Estimated by a model fitted to DFT

When a film of HfRu (110) [Pm-3m] on ZnO (11-20) [P63mc] is calculated with ML-predicted r2SCAN+rVV10 (remark: this method failed a lab check: work of separation), the work of separation is 2.82 J/m².
We ran ML-predicted r2SCAN+rVV10 on a film of V8N (110) [P42/mnm] on RbGeI3 (100) [Pm-3m] (remark: this method failed a lab check: work of separation) and found that its work of separation is 1.9 J/m².
When a film of CoSi (110) [P213] on Zn2SnO4 (010) [Imma] [spinel (110)] is calculated with ML-predicted r2SCAN+rVV10 (remark: this method failed a lab check: work of separation), the work of separation is 3.45 J/m².
When Im-3m W(110) on Fm-3m Ag(100) is calculated with ML-predicted r2SCAN+rVV10, the work of separation is 3.14 J/m².
When P63/mcm Y5Si3(0001) on P63/mcm Y5Ge3(0001) is calculated with ML-predicted r2SCAN+rVV10, the work of separation is 2.7 J/m².
We ran ML-predicted r2SCAN+rVV10 on a film of NbGa3 (101) [I4/mmm] on CuAu3 (111) [Pm-3m] and found that its work of separation is 2.67 J/m².
We ran ML-predicted r2SCAN+rVV10 on a film of Cu6Sn5 (001) [C2/c] on Ca (110) [Fm-3m] and found that its work of separation is 2.05 J/m².
When Re(0001) on MgO(001) (rock salt structure) is calculated with ML-predicted r2SCAN+rVV10 (remark: this method failed a lab check: a work of adhesion's change between two substrates), the work of separation is 0.94 J/m².
When a film of Ru (10-10) [P63/mmc] on V (100) [Im-3m] is calculated with ML-predicted r2SCAN+rVV10, the work of separation is 5.69 J/m².
When a film of WB (001) [I41/amd] on TaON (100) [P21/c] is calculated with ML-predicted r2SCAN+rVV10 (remark: this method failed a lab check: work of separation), the work of separation is 1.64 J/m².
We ran ML-predicted r2SCAN+rVV10 on Pm-3m ZrRh3(100) on Fm-3m RbF(100) (remark: this method failed a lab check: work of separation) and found that its work of separation is 0.97 J/m².
When a film of Ag (111) [Fm-3m] on Cu2SiS3 (010) [Cc] is calculated with ML-predicted r2SCAN+rVV10 (remark: this method failed a lab check: work of separation), the work of separation is 1 J/m².
We ran ML-predicted r2SCAN+rVV10 on a film of V2AlC (0001) [P63/mmc] on GaP (111)B [F-43m] (remark: this method failed a lab check: work of separation) and found that its work of separation is 3.83 J/m².
We ran ML-predicted r2SCAN+rVV10 on a film of CrB (010) [Cmcm] on Al5C3N (0001) [P63/mmc] (remark: this method failed a lab check: work of separation) and found that its work of separation is 3.08 J/m².
When Pmmn TaNi3(001) on Pnma YCuS2(100) is calculated with ML-predicted r2SCAN+rVV10 (remark: this method failed a lab check: work of separation), the work of separation is 1.75 J/m².
When Cmcm VB(010) on Pm-3m Ti3InN(111) is calculated with ML-predicted r2SCAN+rVV10, the work of separation is 4.37 J/m².